Neural-network predictions for real and hypothetical materials (not simulated directly):

ML-r²SCAN+rVV10 gives monoclinic BiInS3 in Pm an estimated volume deformation potential of the band gap a_V of 2.20 eV.
ML-DFT-r2SCAN predicts that BaAg9Fe3 in C2/m has a ratio of absorption cross-section to particle volume for a small sphere suspended in water at wavelengths of 700 to 1350 nm of 4.37 μm²/μm³.
ML-DFT-r2SCAN predicts that tetragonal ordered ZrScSb0.5As0.5 in P4/nmm has a bulk modulus of 101 GPa.
ML-DFT-r2SCAN gives Au5Cu4Ba in P4/mmm an optical dielectric constant (real part, 633 nm) of -9.0.
ML-r²SCAN + spin-orbit coupling gives monoclinic ordered Cs0.5Na0.5Cl in C2/c an α (VB spin splitting) of 0.0000 eV Å.
ML-r²SCAN+U gives monoclinic InUO4(110) surface in P2_1/c an estimated surface electronic gap of 1.53 eV.
ML-r²SCAN+rVV10 predicts that rhombohedral C12H30Cl3CoS6 in R-3 has a m_dh* of 17.3 m_e.
ML-DFT-r2SCAN gives Sb8As in I4/mmm an ε″ (interband, 1.25 eV) of 48.8.